# Approximate values from a learned model for possibly hypothetical materials

Calculations on Ca5As2O2 [#46] with ML-r2SCAN with spin–orbit coupling yield a spin-splitting parameter α of the valence band of 0.117 eV Å. With ML-DFT-r2SCAN, we obtain for BaPtCd intermetallic [#12] a lowest Drude plasma frequency of 2.7 eV. Calculations on the barium zirconium molybdenum oxide Ba12Zr9Mo2O36 [#164] with ML-DFT-r2SCAN yield a F_vib(1000 K) of -280 meV atom⁻¹. Calculations on the cesium zinc molybdenum oxide Cs4Zn3Mo8O29 [#62] with ML-DFT-r2SCAN yield a formation energy per atom including spin-orbit coupling of -2.1 eV/atom. With ML-r2SCAN+rVV10, we obtain for RhBr2F [#160] a highest phonon frequency ω_max of 434 cm-1. With ML-r2SCAN+rVV10, we obtain for Sn4BTeSe2 [P2/m] an interband contribution to ε_2 at 1.25 eV of 30. Calculations on La4Al27Zn11Ag14 intermetallic [#139] with ML-DFT-r2SCAN yield an average interband ε₂ between 800 and 2500 nm of 56. Calculations on Sr3Mg4Nb2Ge18N30 [P1] with ML-DFT-r2SCAN yield a Debye temperature from the mean phonon frequency of 790 K. With ML-DFT-r2SCAN, we obtain for Au2Ir7 intermetallic [#164] a CIELAB lightness L* of 89. Calculations on Ti(0001) on HfSiO4(101) (zircon structure) with ML-r2SCAN+rVV10 yield a metal–substrate distance of 1.9 Å. Calculations on the yttrium iridium indium carbide Y2Ir2In2C [#12] with ML-DFT-r2SCAN yield a ratio of bulk to shear moduli (K/G) of 2.9. Calculations on MnFeBi2Pb2 intermetallic [#123] with ML-DFT-r2SCAN yield a maximum local spin magnetic moment μ_spin within a sphere of 3.8 μ_B. Calculations on the lanthanum calcium titanium nitride LaCaTiN3 [#63] with ML-DFT-r2SCAN yield a cohesive energy E_c of 5.8 eV/atom. Calculations on HfGa2TiAl2 intermetallic [#165] with ML-DFT-r2SCAN yield a product of resistivity and electron mean free path along the most favourable axis of 16 ×10⁻¹⁶ Ω m². Calculations on the tantalum titanium zinc carbide Ta2Ti3ZnC6 [#12] with ML-r2SCAN+rVV10 yield a Young's modulus (Y) of 420 GPa. Calculations on the (0001) surface of MgCa2B6O12 [#148] with ML-DFT-r2SCAN yield a scalar surface stress ½ Tr f (positive if tensile) of -0.3 N/m.